These calculated values have been blurred a little, so none is exact.

For a pair made of F substituting for O and N substituting for O in HfO2 (Pca21), we find the approximate HSE06 hybrid DFT metastable trap level Et − Ev (2-/1-) to be 5.94 eV.
For the metastable trap level Et − Ev (1+/2+) of P on Si's site next to a vacancy of N in beta-Si3N4 (P63/m) (remark: P_Si–v_N can rearrange into a lower defect), approximate r2SCAN meta-GGA yields 1.36 eV.
Note that the approximate HSE06 hybrid DFT metastable trap level Et − Ev (1-/0) for a pair made of B substituting for Si and P substituting for Si in beta-Si3N4 is 5.07 eV.
For C on O's site next to C on O's site in alpha-Al2O3 (R-3c) (remark: C_O–C_O(+6) may not be converged; a level of C_O–C_O may be missing), the metastable trap level Et − Ev (5+/6+) at the approximate r2SCAN meta-GGA level of theory is about 0.07 eV.
The metastable trap level Et − Ev (2+/3+) for Al on Hf's site next to N on O's site in HfO2 (Pca21), according to approximate HSE06 hybrid DFT, is about 2.42 eV.
We consider a pair made of interstitial H and interstitial H in h-BN, for which the approximate HSE06 hybrid DFT metastable trap level Et − Ev (2-/1-) is about 3.77 eV.
